Machine-learning estimates, not calculations

crystal, theory, remark, work of interfacial separation [J/m^2]
Fm-3m PaAs(100) on I-42m Cu₂ZnGeSe₄(001), estimated r2SCAN+rVV10, this method failed a lab check: work of separation, 1.38
Pnma SrH₂(100) on Pnma Sb₂S₃(100), estimated r2SCAN+rVV10, -, 0.45
P6₃mc BeO(0001)A on R-3m Sr₃V₂O₈(0001), estimated r2SCAN+rVV10, -, 2.32
P-3m1 TiTe2(0001) on Pm-3m ScRh3(111), estimated r2SCAN+rVV10, -, 1.76
I4/mmm ZrAl₃(001) on I4/m Nb₅Te₄(110), estimated r2SCAN+rVV10, -, 1.25
I4₁/a SrZnF₄(112) on Fm-3m CaF₂(111), estimated r2SCAN+rVV10, -, 1.09
I41/amd MoB(001) on P63/mmc WB2(0001), estimated r2SCAN+rVV10, -, 5.99
P4/mmm TaRu(110) on C2/m Sr2Ru3O10(10-1), estimated r2SCAN+rVV10, -, 5.15
Pnma SrNbO₃(100) on Pnma YScO₃(001), estimated r2SCAN+rVV10, this method failed a lab check: work of separation, 3.05
Fm-3m K₂S(111) on Pnma BaCO₃(001), estimated r2SCAN+rVV10, -, 0.56
Fm-3m Ac(100) on F-43m AgI(100), estimated r2SCAN+rVV10, this method failed a lab check: work of separation, 1.57
Fm-3m Au(111) on P3₁21 IrGe₄(0001), estimated r2SCAN+rVV10, -, 2.19